## melt-quenched amorphous aluminum lanthanum boron silicon oxynitride (Al0.6La0.23B0.1Si0.07O0.917N0.412)
ML-r²SCAN+rVV10 results
remark: a learned potential made the glass
energy of formation: -2.7 eV atom⁻¹

## amorphous Se20S80
ML-r²SCAN+rVV10 results
remark: a learned potential made the glass
energy of formation: 0.1 eV atom⁻¹

## melt-quenched amorphous Zn0.33Ga0.3Si0.27Zr0.1O1.52
ML-r²SCAN+rVV10 results
remark: a learned potential made the glass
energy of formation: -2.4 eV atom⁻¹

## amorphous Hf93Ta7 oxynitride with 17% N
ML-r²SCAN+rVV10 results
remark: a learned potential made the glass
energy of formation: -3.3 eV atom⁻¹

## amorphous Ti72Pb10Al10Bi8 oxide
ML-r²SCAN+rVV10 results
remark: a learned potential made the glass
energy of formation: -3.0 eV atom⁻¹

## amorphous Cu68Ni22Ti10
ML-r²SCAN results
remark: a learned potential made the glass
energy of formation: 0.0 eV atom⁻¹

## a-Ni0.44W0.33Al0.23
ML-r²SCAN results
remark: a learned potential made the glass
energy of formation: 0.0 eV atom⁻¹

## a-Ca0.51Zr0.26Ti0.15W0.08
ML-r²SCAN results
remark: a learned potential made the glass
energy of formation: 0.3 eV atom⁻¹